Estimates, from a fitted model

Table. ML-estimated band gap [eV].
Al2CuSbSe2: 1.67
RuO1.9S0.1: 0.79
Ba0.8007Sr7.2063Ge2.043Bi7.949Se24: 0.75
MnOPrTe: 1.42
AgGa0.7In0.3S2: 2.39
Al0.7In0.3N: 3.69
S4Sb2Sr3Te2 (R-3m, #166): 1.24
Sn2S2.85O0.15: 1.25